| Compound | Symmetry | Method | Interband part of Im ε(ω) at a photon energy of 0.5 eV |
|---|---|---|---|
| orthorhombic Ta<sub>5</sub>IrNb | Cmcm | ML-r²SCAN+rVV10 | 101 |
| tetragonal Au<sub>7</sub>Pt<sub>42</sub>Ni<sub>7</sub>Zn<sub>2</sub>Ba<sub>3</sub> | P4/mmm | ML-r²SCAN | 124 |